Machine-learning estimates, not calculations

Formula; Symmetry; System; Theory; Remark; Result
rutile TiO2; -; Ca substituting for Ti immediately neighbouring substitutional Al on the Ti site; ML-predicted HSE06; shallow levels aren't counted; transition level for -1/-3 relative to the VBM 0.79 eV
3C-SiC; -; B_C-Cl_i pair; ML-estimated HSE06; shallow levels aren't counted; ε(+2/+1) above the valence band maximum 0.25 eV
wurtzite ZnO; P63mc; As-on-O substitution immediately neighbouring Na at a site normally held by Zn; estimated HSE06; shallow levels aren't counted; position of the -1/-2 level above the VBM 2.46 eV
cubic GaP; -; Cu on Ga's site next to W on Ga's site; ML-predicted HSE06; shallow levels aren't counted; (-1/-2) level measured from the valence band maximum 2.06 eV